At the ML model of a learned potential level, a-S69As31 shows a mass density ρ_m of 2.74 g/cc.
According to ML-DFT-r2SCAN, Si4S6Br3Cl (space group Pmma) has an estimated band gap E_g of 3.57 eV.
At the ML-DFT-r2SCAN level, the (111) surface of Dy2CoGe2 (space group C2/m) shows an E_vac − E_F of 3.28 eV.
According to ML-r2SCAN+rVV10, a-Bi2O3-Ta2O5-HfO2 (molar ratio 39:30.5:30.5) (remark: a learned potential made the glass) has a Young's modulus of 75 GPa.
At the ML model of a dielectric-dependent hybrid+SOC level, the KTaO3/SrHfO3 interface, pseudomorphic on PbSnO3(001) (remark: this method failed a lab check) shows a valence band offset of the first layer with respect to the second layer of 0.43 eV.
At the ML-DFT-r2SCAN level, a neutral vacant fluorine site in Zr6O2F (space group Pnnm) (F-rich regime) shows an E_form of 4.65 eV.
According to ML-r2SCAN+rVV10, Nb3Se4(10-10) (P63/m) grown on ZnO(11-20) (P63mc) (remark: this method failed a lab check) has an ideal work of separation of 1.30 J/m^2.
At the ML model of the study of adsorption in HSE06 (starting from r2SCAN's structures) level, the (311) surface of PdBe2 (space group Fd-3m) shows a ΔE_ads(NH3) at the HSE06 level of -1.31 eV.